Surrogate-model predictions for known or invented materials

Formula; Theory; Unrelaxed W_sep [J/m²]
PbI2 monolayer/Zn (10-10) interface; ML-r2SCAN+rVV10; 0.25
monolayer GeS on Os(0001); ML-r2SCAN+rVV10; 2.40